According to ML-r2SCAN with HSE06 band edges, substitutional La on the Ca site in Ca4O19P6 [No. 2] (at the chemical potential limit most favorable to the defect) (remark: further charges may be stable) has a defect formation energy E^f for a mid-gap Fermi level of 0.51 eV.
At the ML-r2SCAN with HSE06 band edges level, substitutional Li on the Ag site in AgBa8P5 [No. 17] (at the chemical potential limit most favorable to the defect) (remark: further charges may be stable) shows a defect formation energy E^f for a mid-gap Fermi level of 0.19 eV.
According to ML-r2SCAN with HSE06 band edges, C on O's site in Sr4Li2SiI2O14 [Fm-3m] (in the growth that favours it most) (remark: further charges may be stable) has a defect formation energy E^f for a mid-gap Fermi level of 6.99 eV.
According to ML-r2SCAN+rVV10 with HSE06 band edges, interstitial Ga in AlGaAs2 [P-4m2] (in the growth that favours it most) (remark: further charges may be stable) has a defect formation energy E^f for a mid-gap Fermi level of 2.78 eV.
According to an ML model of the study of a defect (r2SCAN, against HSE06's band edges), interstitial H in Sr2GeO4 [Pna21] (remark: further charges may be stable) has a ΔEf of the defect at midgap under optimal growth conditions for its formation of 0.55 eV.
According to ML-r2SCAN+rVV10 with HSE06 band edges, substitutional N on the S site in S3SiTl2 [No. 2] (at the chemical potential limit most favorable to the defect) (remark: further charges may be stable) has a defect formation energy E^f for a mid-gap Fermi level of 1.58 eV.
According to ML-r2SCAN with HSE06 band edges, a native Cr interstitial in Ca2CrO6Ta [No. 87] (at the chemical potential limit most favorable to the defect) (remark: further charges may be stable) has a defect formation energy E^f for a mid-gap Fermi level of 3.22 eV.
According to ML-r2SCAN+rVV10 with HSE06 band edges, substitutional La on the Sr site in Bi3FSr5 [No. 140] (at the chemical potential limit most favorable to the defect) (remark: further charges may be stable) has a defect formation energy E^f for a mid-gap Fermi level of 0.03 eV.
According to an ML model of the study of a defect (r2SCAN+rVV10, against HSE06's band edges), a H interstitial defect in ClIn [No. 63] (remark: further charges may be stable) has a ΔEf of the defect at midgap under optimal growth conditions for its formation of 1.61 eV.
At the ML model of the study of a defect (r2SCAN+rVV10, against HSE06's band edges) level, a N interstitial defect in Bi2S3 [No. 62] (remark: further charges may be stable) shows a ΔEf of the defect at midgap under optimal growth conditions for its formation of 3.19 eV.
At the ML-r2SCAN+rVV10 with HSE06 band edges level, a H interstitial defect in Al2Cu2SeTe3 [No. 5] (at the chemical potential limit most favorable to the defect) (remark: further charges may be stable) shows a defect formation energy E^f for a mid-gap Fermi level of 1.36 eV.
At the ML model of the study of a defect (r2SCAN+rVV10, against HSE06's band edges) level, substitutional N on the Se site in K2PtSe2 [No. 71] (remark: further charges may be stable) shows a ΔEf of the defect at midgap under optimal growth conditions for its formation of 3.10 eV.
According to an ML model of the study of a defect (r2SCAN, against HSE06's band edges), As on Ge's site in Ba4Be4Ge19 [I-43m] (remark: further charges may be stable) has a ΔEf of the defect at midgap under optimal growth conditions for its formation of 0.40 eV.
At the ML model of the study of a defect (r2SCAN, against HSE06's band edges) level, an O vacancy in Ce2O6Sn [No. 14] (remark: further charges may be stable) shows a ΔEf of the defect at midgap under optimal growth conditions for its formation of 0.05 eV.
According to ML-r2SCAN with HSE06 band edges, a native Zn interstitial in Mg5O7Zn2 [No. 59] (at the chemical potential limit most favorable to the defect) (remark: further charges may be stable) has a defect formation energy E^f for a mid-gap Fermi level of 5.08 eV.
According to ML-r2SCAN with HSE06 band edges, substitutional Rh on the As site in As2BaO8Zn2 [No. 14] (at the chemical potential limit most favorable to the defect) (remark: further charges may be stable) has a defect formation energy E^f for a mid-gap Fermi level of 3.15 eV.
According to ML-r2SCAN with HSE06 band edges, substitutional Cl on the S site in HgS3Zr [No. 62] (at the chemical potential limit most favorable to the defect) (remark: further charges may be stable) has a defect formation energy E^f for a mid-gap Fermi level of -0.01 eV.
At the ML-r2SCAN with HSE06 band edges level, a H interstitial defect in BaO11Ti5 [No. 14] (at the chemical potential limit most favorable to the defect) (remark: further charges may be stable) shows a defect formation energy E^f for a mid-gap Fermi level of -0.36 eV.
According to ML-r2SCAN+rVV10 with HSE06 band edges, an Ag-on-Se antisite defect in AgAl4InSe8 [No. 216] (at the chemical potential limit most favorable to the defect) (remark: further charges may be stable) has a defect formation energy E^f for a mid-gap Fermi level of 1.08 eV.
According to an ML model of the study of a defect (r2SCAN, against HSE06's band edges), a H interstitial defect in InO6Sb3 [No. 121] (remark: further charges may be stable) has a ΔEf of the defect at midgap under optimal growth conditions for its formation of 0.46 eV.
At the ML-r2SCAN+rVV10 with HSE06 band edges level, substitutional O on the Se site in AgBiP2Se6 [No. 148] (at the chemical potential limit most favorable to the defect) (remark: further charges may be stable) shows a defect formation energy E^f for a mid-gap Fermi level of 0.69 eV.
According to ML-r2SCAN+rVV10 with HSE06 band edges, a Te vacancy in Bi2Sr6Te3 [No. 12] (at the chemical potential limit most favorable to the defect) (remark: further charges may be stable) has a defect formation energy E^f for a mid-gap Fermi level of 0.61 eV.
According to ML-r2SCAN with HSE06 band edges, a H interstitial defect in La2O9W2 [No. 2] (at the chemical potential limit most favorable to the defect) (remark: further charges may be stable) has a defect formation energy E^f for a mid-gap Fermi level of -0.30 eV.
According to ML-r2SCAN+rVV10 with HSE06 band edges, substitutional Li on the Hg site in Cd3HgTe4 [No. 215] (at the chemical potential limit most favorable to the defect) (remark: further charges may be stable) has a defect formation energy E^f for a mid-gap Fermi level of 0.24 eV.